ML-r2SCAN+rVV10 gives Pt(111) on YF3(010) (β-YF3 structure) (remark: this method failed a lab check) a work of separation of 0.43 J/m².

ML-r2SCAN+rVV10 predicts that the Pt(001)/LiYF4(112) interface (remark: this method failed a lab check) has a work of separation of 0.52 J/m².